the AlGaAs (18.75% Al)–ZnSSe (31.25% Se) heterointerface, pseudomorphic on Zn0.5Mg0.5S(001) was studied in ML-HSE06+SOC (remark: this method failed a lab check), where its hole barrier from the first layer into the second equals 1.34 eV.
amorphous B61H33C6 at 2.500 g/cm³ was studied in ML-r2SCAN+rVV10 (remark: a learned potential made the glass), where its Young's modulus equals 397 GPa.
The (0001) surface plane of AlHfP2 [P-3m1] was studied in ML-DFT-r2SCAN, where its work function equals 4.52 eV.
Within ML-r2SCAN with HSE06 band edges, the oxygen self-interstitial in InVO5P [P-1] (remark: further charges may be stable) is found to have a transition level above valence band (+1/0) of 0.71 eV.
The (010) surface of LaNiAgAl5 [Imm2] was studied in ML-DFT-r2SCAN, where its work function equals 4.19 eV.
a Nb4N5/BP(001) stack was studied in ML-DFT-r2SCAN, where its interface energy equals 1.55 J/m².
MoNb2TiO10 [Cm] was studied in ML-DFT-r2SCAN, where its bulk modulus equals 136 GPa.
the Ti(0001)–MoC(10−10) interface was studied in ML-r2SCAN+rVV10 (remark: this method failed a lab check), where its work of separation equals 6.19 J/m².
InLaSrSe4 [Cmcm] was studied in ML-DFT-HSE06, where its estimated band gap equals 1.47 eV.
the InAlAs (81.25% In)–InAsSb (25% Sb) heterointerface, pseudomorphic on GaSb(001) was studied in ML-HSE06+SOC (remark: this method failed a lab check), where its electron barrier from the first layer into the second equals -0.18 eV.
amorphous Fe89Ta4B7 was studied in ML-DFT-r2SCAN (remark: a learned potential made the glass), where its formation energy equals 0.11 eV/atom.
Within ML-r2SCAN+rVV10, the (112) surface plane of Pd2Bi5NiLa2 [Cmme] is found to have a work function of 3.96 eV.
InY3Te3 [R32] was studied in ML-r2SCAN+rVV10, where its bulk modulus equals 48.9 GPa.
The (01-15) surface plane of CuSc2S [R-3m] was studied in ML-DFT-PBEsol, where its surface energy equals 1.02 J/m².
a Ti3AlC2/InGaP2(110) stack was studied in ML-DFT-r2SCAN, where its interface energy equals -0.98 J/m².
amorphous 76.1ZnO·18.3ZrO2·4.1SnO2·1.5Ga2O3 was studied in ML-r2SCAN+rVV10 (remark: a learned potential made the glass), where its Young's modulus equals 102 GPa.
Within ML-DFT-HSE06, amorphous Al51Sb42Ta7 oxide (remark: a learned potential made the glass) is found to have an estimated gap with tail states of 4.16 eV.
Bi2Te2S [P21/m] was studied in ML-r2SCAN+rVV10, where its hole mass equals 0.41 m_e.
amorphous Hf71Al20Co9 oxide was studied in ML-r2SCAN with HSE06's shift (remark: a learned potential made the glass; this method failed a lab check), where its estimated Tauc gap equals 4.71 eV.
Within ML-DFT-r2SCAN, crystalline Sr3MoC4 on top of amorphous Al2O3, with 7 interfacial O atoms per nm² (remark: a learned potential made the glass; this method failed a lab check) is found to have an effective work function of 3.57 eV.
LiTlSe [Pnma] was studied in ML-DFT-r2SCAN, where its electronic permittivity by r2SCAN equals 7.99.
Within ML-DFT-r2SCAN, AgSc3O [I4/mcm] is found to have a bulk modulus of 111 GPa.
Within ML-r2SCAN with hybrid band edges, GaN with an amorphous B0.9Si0.1O1.13N0.28 overlayer (remark: a learned potential made the glass; this method failed a lab check) is found to have an electron barrier of 4.37 eV.
Hydrogen at an interstitial site in Be2GeO4 [P21/c] (growth conditions giving the lowest defect formation energy) was studied in ML-r2SCAN with HSE06 band edges (remark: further charges may be stable), where its formation energy with Fermi level in mid gap equals 0.99 eV.
The (001) surface plane of Li2KNSi4O12 [C2] was studied in ML-DFT-r2SCAN, where its ionization potential equals 5.43 eV.
Within ML-r2SCAN+rVV10, Mg4AlAsSe4 [C2] is found to have an energy of formation of -1.23 eV per atom.
CaBaSi [P4/nmm] was studied in ML-DFT-r2SCAN (remark: without LO-TO splitting), where its top optical phonon equals 245 cm⁻¹.
a film of PtSi(011) on InAs(110) was studied in ML-r2SCAN+rVV10 (remark: this method failed a lab check), where its work of separation equals 1.29 J/m².
Within ML-DFT-r2SCAN, amorphous SiO2/HfO2 with an oxide layer of 50% In and 50% Nb (remark: a learned potential made the glass; this method failed a lab check; the HfO2 is largely crystalline) is found to have a threshold shift of -0.139 V.
Within ML-r2SCAN+rVV10 with HSE06 band edges, single-layer PbI2 supported on Ta(110) (remark: this method failed a lab check) is found to have an electron barrier of 1.12 eV.
Within ML-r2SCAN with hybrid band edges, SiGe with an amorphous Sc0.7B0.3O1.5 overlayer (remark: a learned potential made the glass; this method failed a lab check) is found to have an electron barrier of 2.39 eV.
amorphous 90SiO2·10HfO2 was studied in ML-r2SCAN+rVV10 (remark: a learned potential made the glass), where its density equals 2.76 g/cm³.